Within ML-r²SCAN, a neutral La vacancy in LaBS3O12 (C2/c) (La-rich) is found to have a formation enthalpy of 16.26 eV.

Within ML-GGA-PBEsol, V(O)^{0} in RhTe24O47 (P1) (O-rich) is found to have a formation enthalpy of 1.38 eV.

Within ML-r²SCAN, V(O)^{0} in LaPO4 (I4_1/a) (O-rich) is found to have a formation enthalpy of 5.13 eV.

Within ML-r²SCAN, V(Ba)^{0} in BaIrSn3 (Pnma) (Ba-rich) is found to have a formation enthalpy of 3.27 eV.

Within ML-r²SCAN, V(C)^{0} in ScNb2C2 (Immm) (C-rich) is found to have a formation enthalpy of 2.57 eV.

Within ML-r²SCAN+rVV10, V(S)^{0} in K3LiHf2S6 (C2/m) (S-rich) is found to have a formation enthalpy of 4.75 eV.

Within ML-r²SCAN, V(O)^{0} in Cu5AlO3S (Pca2_1) (O-rich) is found to have a formation enthalpy of 3.73 eV.

V(N)^{0} in InMo3N5 (C2/m) (N-rich) was studied in ML-r²SCAN, where its formation enthalpy equals 1.26 eV.

Within ML-r²SCAN, a neutral O vacancy in Bi4Ta5O18 (P42/mnm) (O-rich) is found to have a formation enthalpy of 3.44 eV.

V(Zn)^{0} in Sr8Zn8Ga16Se5S35 (Pca2_1) (Zn-rich) was studied in ML-r²SCAN, where its formation enthalpy equals 2.78 eV.

V(N)^{0} in YSi2N3 (P-31m) (N-rich) was studied in ML-r²SCAN, where its formation enthalpy equals 4.12 eV.

Within ML-r²SCAN+U, V(Ra)^{0} in Ra2CoB6O12 (R-3) (Ra-rich) is found to have a formation enthalpy of 9.19 eV.

V(O)^{0} in Sn2MoO7 (P-1) (O-rich) was studied in ML-r²SCAN+rVV10, where its formation enthalpy equals 3.34 eV.

V(S)^{0} in NaIrS2 (P-3m1) (S-rich) was studied in ML-r²SCAN+rVV10, where its formation enthalpy equals 2.92 eV.

V(Pt)^{0} in Sc4Sn3PPd2Pt6 (P3) (Pt-rich) was studied in ML-r²SCAN, where its formation enthalpy equals 1.06 eV.

Within ML-r²SCAN, V(Ge)^{0} in RhGe9Al8 (P2/c) (Ge-rich) is found to have a formation enthalpy of 1.31 eV.